Estimates, from a fitted model

ML-estimated bandgap [eV]:
Lu$_{0.7}$Ho$_{0.3}$VO$_{4}$, 3.66
Pd$_{0.4}$H$_{1.6}$, 3.17
Nd$_{3.6}$La$_{0.4}$Ti$_{3}$O$_{12}$, 3.81
Ag$_{2}$Ba$_{0.95}$Eu$_{0.05}$GeSe$_{4}$, 1.59
CrS$_{0.75}$O$_{0.25}$Br, 1.44
Tl2Sn(MgSe3)2, 1.62
Li$_{0.9}$Na$_{0.1}$NbO$_{3}$, 3.77
Sr$_{2}$Nd$_{2}$O$_{5}$, 4.84
Ag3SBr0.6I0.4, 1.03
Y$_{6}$Zn(SiO$_{7}$)$_{2}$, 5.97
GdCd$_{4}$S$_{10}$Bi$_{3}$, 1.48
Sn0.2Ge0.8Se, 1.01
SrMgS$_{2}$O$_{8}$, 8.21
Ga$_{4}$Ag$_{2}$Se$_{7}$, 1.86
K$_{2}$TlCl$_{5}$, 3.15
Pr$_{3}$Mo$_{4}$O$_{16}$F, 3.47
Tl$_{2}$SnAs$_{1.95}$Sb$_{0.05}$Se$_{6}$, 1.12
Cu$_{1.96}$Mg$_{0.0495}$Zn$_{0.9405}$Ge$_{0.28}$Si$_{0.74}$Se$_{4}$, 1.86
Cs$_{2}$PbIBr$_{5}$, 2.06
CdSe$_{0.98}$S$_{0.02}$, 1.73
Sm$_{0.1}$Gd$_{1.9}$I$_{3}$, 0.69
CsGaO$_{4}$Si, 6.20
Zn$_{0.33}$Be$_{0.67}$Se, 3.93
Pd$_{0.15}$Pt$_{0.85}$Cr$_{2}$S$_{4}$, 0.88
TlH$_{4}$Cl$_{0.02}$N$_{0.98}$F$_{4}$, 5.05
Y$_{2}$Al$_{2}$As$_{3}$P, 1.27
Cs$_{2}$Cd$_{2.97}$Zn$_{0.03}$Te$_{4}$, 2.46
NdMoN$_{3}$ [Pnma], 1.17
Mn$_{3}$AlIn$_{3}$P$_{4}$O$_{19}$, 3.77
Zn3Si2Ag2S8, 3.24
Li$_{2}$MnSnS$_{4}$ [I$\bar{4}$], 2.55
KSb2S10B3, 2.51